A fitted model's guesses.

ML-r²SCAN predicts that an amorphous SiO2/HfO2 stack with an oxide layer whose cations are 50% beryllium and 50% ytterbium at a combined areal density of 10.9×10¹⁴ cm⁻² (remark: a learned potential made the glass; this method failed a lab check; the HfO2 is largely crystalline) has a ΔVT of -0.139 V.
ML-r2SCAN+U predicts that CrFNi3O7Sc2 in Imma has a predicted energy band gap of 2.85 eV.
ML-r2SCAN+U predicts that GeMg24Ni3O32Zn4 in I4/mmm has an electron effective mass m* of 1.85 m₀.
ML-HSE gives K2O6SbTa in R3 a predicted energy band gap of 4.74 eV.
ML-r2SCAN with HSE06's shift gives non-crystalline Se-Zn-Te-S (29 at.% Zn, 16 at.% Te and 6 at.% S, balance Se) (remark: a learned potential made the glass; this method failed a lab check) a predicted E_Tauc of 1.22 eV.
ML-r2SCAN+rVV10 gives 2L-NiSeO3 (remark: this method failed a lab check) a separation work of 0.344 J/m2.
ML-r²SCAN predicts that the (110) surface of V5Cr6Al in Immm has a workfunction of 4.15 eV.
ML-r²SCAN predicts that BaC14Ca5Mo21 in P6/mmm (remark: without LO-TO splitting) has a maximum zone-center phonon frequency (no LO-TO splitting) of 739 cm^-1.